Approximate values from a learned model for known or invented materials (not simulated directly)

formula & symmetry & system & theory & valence band maximum below the vacuum level [eV] \\
\hline
Sr2La(CO3)3F & P21/m & (100) surface, from the bulk band edges & ML-r2SCAN & 6.31 \\
O6P2Pd & No. 53 & (301) surface, from the bulk band edges & ML-HSE06 & 9.26 \\
Li8PoSb2 & No. 71 & (001) surface, from the bulk band edges & ML-r2SCAN & 3.29 \\
AgCl6Eu4H6Sc & No. 88 & (112) surface, from the bulk band edges & ML-r2SCAN & 3.02 \\
Ti2Si(Hf2O7)2 & C2/c & (001) surface, from the bulk band edges & ML-HSE06 & 8.43 \\
AgCeS3Tl & No. 63 & (130) surface, from the bulk band edges & ML-HSE06 & 5.76 \\
K2MgCl4 & Pnma & (001) surface, from the bulk band edges & ML-HSE06 & 7.67 \\
AuCuK4Sb2 & No. 12 & (510) surface, from the bulk band edges & ML-HSE06 & 3.23 \\
CdGeK2Te4 & No. 121 & (102) surface, from the bulk band edges & ML-r2SCAN & 4.48 \\
ZnInAlSe4 & I-4 & (100) surface, from the bulk band edges & ML-r²SCAN+rVV10 & 6.84 \\
NiO6Sb2Sn & No. 14 & (001) surface, from the bulk band edges & ML-r²SCAN+U & 5.43 \\
N2NbO2Ta & No. 12 & (31-1) surface, from the bulk band edges & ML-r2SCAN & 6.68 \\
B2CaO6Ra2 & No. 12 & (001) surface, from the bulk band edges & ML-r2SCAN & 3.93 \\
C11H13BrO3 & No. 5 & (130) surface, from the bulk band edges & ML-HSE06 & 6.38 \\
C2GdLiO6 & No. 15 & (100) surface, from the bulk band edges & ML-HSE06 & 8.36 \\
AlO6Sc3 & No. 148 & (11-20) surface, from the bulk band edges & ML-r2SCAN & 5.58 \\